Estimates, from a fitted model

Columns: ML-estimated heat of formation [eV/at.]; ML-estimated hardness [GPa]; ML-estimated linear expansion coefficient [10⁻⁶ K⁻¹]; ML-estimated melting temperature T_m [K]; ML-estimated Debye temperature [K]
AgH: 0.19 1.1 25.3 700 233
Eu0.9La0.1CoO3: -2.45 11 8.9 1900 455
VS1.0326Se0.0104: -1.14 4.8 13.6 2100 462
B3.1665Mg1.0555C: -0.18 17 6.6 2100 991
SiC4O4: -1.03 4.6 12.8 710 334
GeAu: -0.01 2.0 15.5 680 182
TmSbS4: -1.05 2.2 11.6 1200 236
Ba5Sb2Ta2O15: -2.93 7.6 9.6 2100 387
GeW: -0.01 7.5 7.9 2000 398
YTlTe2: -1.18 1.4 17.1 1500 166
GeBi: 0.00 1.2 16.8 580 165
Sm2Re2O7: -2.69 11 6.8 2100 433
Cs2RbC2O5: -1.89 1.6 30.2 920 188
ZnGa3 (P42/mnm): -0.07 2.9 17.0 430 298
DyS0.8Se0.2I (#62): -2.00 1.8 15.9 1500 164
SnMoO4: -1.94 12 5.1 1600 531
BiS0.76Se0.24I: -0.39 0.77 22.2 800 133
CuGa: -0.13 3.7 17.9 760 344
BiAu3 (Fm-3m): 0.04 1.5 17.6 920 136
NdSe12: -0.35 1.1 20.2 670 172
CaMn(SiSe3)2: -0.98 2.4 11.9 1100 222
PCoO3: -2.03 7.1 10.1 1300 486
Tl2Bi2Se3S3: -0.30 0.73 15.2 780 148
Tb4MgH4SO12: -2.74 5.5 11.4 1300 434